Neural-network predictions for real and hypothetical materials (not calculations).

ML-r2SCAN + SOC predicts that tetragonal CsPbIF2 [P4/mbm, tetragonal] has a conduction spin splitting of 0.0 meV.